# Approximate values from a learned model

| Formula | Space group | Functional | Result |
|---|---|---|---|
| Sr2HfS4 (strontium hafnium sulfide) | Cmmm | ML-r2SCAN meta-GGA | dE_g/dP -39 meV/GPa |
| Mg2NiSi2O7 | P-421m | ML-r2SCAN meta-GGA | frequency of the most intense IR-active phonon 913 cm-1 |